Machine-learning estimates, not calculations

At the surrogate HSE06 level, an In atom occupying a Sn lattice site complexed with an In atom occupying a Sn lattice site in α-SnO (space group P4/nmm) shows an association energy (Fermi level at the valence band maximum, isolated defects minus complex) of 0.05 eV. At the surrogate HSE06 level, F in an interstitial position complexed with a B atom occupying a Ge lattice site in rutile GeO₂ (space group P4₂/mnm) shows an association energy (Fermi level at the conduction band minimum, isolated defects minus complex) of -0.13 eV. At the ML-estimated HSE06 level, a Sc atom occupying a Cu lattice site complexed with a Re atom occupying a Cu lattice site in cuprite (Cu₂O) shows an association energy (Fermi level in the middle of the gap, isolated defects minus complex) of -0.09 eV. At the ML-HSE06 level, a Ga atom occupying a Zr lattice site complexed with a Ba atom occupying a Zr lattice site in monoclinic ZrO₂ (space group P2₁/c) shows an association energy (Fermi level in the middle of the gap, isolated defects minus complex) of 0.41 eV.